# A fitted model's guesses for known or invented materials

ML-DFT (r2SCAN) gives Na9Tm6Ga6Ru3W4O42 (P-1) (remark: without LO-TO splitting) a maximum zone-center phonon frequency (no LO-TO splitting) of 839 1/cm.
ML-DFT (r2SCAN) gives amorphous As78Al22 oxide (remark: a learned potential made the glass) an energy of formation (E_form) of -2.11 eV/atom.
ML-r²SCAN+rVV10 with HSE06 band edges predicts that Pm-3m TbHg(100) on F-43m ZnTe(110) (remark: this method failed a lab check; 4f levels left out) has an n-SBH of 0.83 eV.
ML-DFT (r2SCAN) gives SrPd3O4 (Pm-3n) an incompressibility of 177 GPa.
ML-DFT (r2SCAN) gives Lu3Pd4Zn4(121) surface (Immm) a WF of 3.88 eV.
ML-DFT (r2SCAN) gives BaTaIn2Co9Pd (Pm) a ΔE_f of 0.01 eV/atom.
ML-DFT (r2SCAN) predicts that Zr2Ga3Sb2C10 (P42/mmc) has a ΔE_f of -0.02 eV/atom.
ML-DFT (r2SCAN) predicts that an amorphous SiO2/HfO2 stack with an oxide layer whose cations are 75% barium and 25% lead (remark: a learned potential made the glass; this method failed a lab check; the HfO2 is largely crystalline) has a threshold voltage shift ΔV_th of -1.317 V.
ML-DFT (r2SCAN) predicts that Hf4Sc2Cu3Ag8N4(02-21) surface (P-3) has a r2SCAN-calculated hydrogen adsorption energy ΔE_H of -0.74 eV.
ML-r²SCAN+D3 predicts that amorphous arsenic-antimony-tellurium-selenium (20 at.% As, 10 at.% Sb, 30 at.% Te and 40 at.% Se) (remark: a learned potential made the glass) has an energy of formation (E_form) of 0.01 eV/atom.
ML-hybrid DFT (HSE06) predicts that CrGe7As15Se43 (P63/mcm) has an estimated energy gap of 0.64 eV.
ML-DFT (r2SCAN) predicts that Mg8Co7NiIr8 (Imma) has a ΔE_f of -0.20 eV/atom.